Learned estimates of DFT results.

formula	symmetry	functional	result
CuAsSiTe3	Cm	ML-DFT-r2SCAN	orientation-averaged linear expansion coefficient α(300 K) 12 ×10⁻⁶ K⁻¹
GaMnRh2	R-3m	ML-r2SCAN, quasi-harmonic to first order	r2SCAN-calculated average linear thermal expansivity at T = 300 K 10 ×10⁻⁶ K⁻¹
ordered Hg0.125Zn0.875Se	F-43m	ML-DFT-r2SCAN	orientation-averaged linear expansion coefficient α(300 K) 8 ×10⁻⁶ K⁻¹
CaEuC4	I4/mmm	ML-r2SCAN, quasi-harmonic to first order	r2SCAN-calculated average linear thermal expansivity at T = 300 K 13 ×10⁻⁶ K⁻¹
Hf3N	P6_322	ML-DFT-r2SCAN	orientation-averaged linear expansion coefficient α(300 K) 6 ×10⁻⁶ K⁻¹
copper titanate	R-3	ML-r2SCAN, quasi-harmonic to first order	r2SCAN-calculated average linear thermal expansivity at T = 300 K 7 ×10⁻⁶ K⁻¹
Li6Nb3O22Ta9	P-3m1	ML-DFT-r2SCAN	orientation-averaged linear expansion coefficient α(300 K) 7 ×10⁻⁶ K⁻¹
scandium diboride	P6/mmm	ML-DFT-r2SCAN	orientation-averaged linear expansion coefficient α(300 K) 6 ×10⁻⁶ K⁻¹